Estimates, from a fitted model

Each compound, then its ML-estimated Debye temperature θ_D [K]
TeAsAu, 178
Ba0.42Ni4Sb8.82Sn3.18, 259
Sr0.985Pb0.007V0.9P0.1O2.91, 545
Ho4Ir0.5Rh0.5Cd, 200
SrBe13, 941
PtMnCrCoAl4, 435
Er3Hf3InO12, 433
SrAlN4, 443